Surrogate-model predictions

[ML-estimated HSE06] ferroelectric orthorhombic HfO2, Br on O's site next to Ta on Hf's site (remark: shallow levels aren't counted): transition level above valence band (-3/-4) = 5.4 eV